Estimated by a model fitted to DFT

With estimated r2SCAN+rVV10, we obtain for hexagonal Hf2S(0001)/cubic HoTl(111) an interfacial work of separation of 2.74 J m-2.

With estimated r2SCAN+rVV10, we obtain for L12 HfIr3(110)/tetragonal FePd(001) an interfacial work of separation of 6.05 J m-2.

With estimated r2SCAN+rVV10, we obtain for orthorhombic CaCl2(010)/tetragonal LaCuOSe(101) an interfacial work of separation of 0.85 J m-2.

With estimated r2SCAN+rVV10, we obtain for perovskite KMgH3(100)/rhombohedral LaAlO3(01-12) an interfacial work of separation of 2.68 J m-2.

Calculations on orthorhombic Cu3Ge(001)/TaN(10-10) (P-62m) with estimated r2SCAN+rVV10 yield an interfacial work of separation of 2.97 J m-2.

With estimated r2SCAN+rVV10, we obtain for TiSi2(111) (Fddd)/hexagonal Hf5Ge3(10-11) an interfacial work of separation of 3.21 J m-2.

With estimated r2SCAN+rVV10, we obtain for P4/mmm TiAl(001) on P63/mmc Ti3Al(0001) an interfacial work of separation of 4.27 J m-2.

Calculations on orthorhombic FeAl6(001)/fcc Pd(100) with estimated r2SCAN+rVV10 yield an interfacial work of separation of 5.01 J m-2.

With estimated r2SCAN+rVV10, we obtain for tetragonal MnGa(001)/cubic ZnSe(100) (remark: this method failed a lab check: work of separation) an interfacial work of separation of 1.71 J m-2.

Calculations on P63/mmc RhTe(10-10) on P63/mcm Zr5Si3(10-10) with estimated r2SCAN+rVV10 yield an interfacial work of separation of 2.75 J m-2.

Calculations on orthorhombic Ru2Si(010)/orthorhombic Cu2SnTe3(010) with estimated r2SCAN+rVV10 yield an interfacial work of separation of 1.89 J m-2.

Calculations on Fd-3m LuRh2(100) on P63/mmc TlInS2(10-10) with estimated r2SCAN+rVV10 (remark: this method failed a lab check: work of separation) yield an interfacial work of separation of 2.08 J m-2.

With estimated r2SCAN+rVV10, we obtain for α-Ga(001)/A15 Nb3Te(100) an interfacial work of separation of 3.01 J m-2.

With estimated r2SCAN+rVV10, we obtain for cubic ZrIr3(100)/cubic HfPdSn(100) (remark: this method failed a lab check: work of separation) an interfacial work of separation of 4.17 J m-2.

Calculations on bcc Nb(100)/hexagonal SrAgP(10-12) with estimated r2SCAN+rVV10 (remark: this method failed a lab check: work of separation) yield an interfacial work of separation of 2.29 J m-2.

Calculations on hexagonal Hf3Al3C5(0001)/bcc Li(110) with estimated r2SCAN+rVV10 yield an interfacial work of separation of 1.83 J m-2.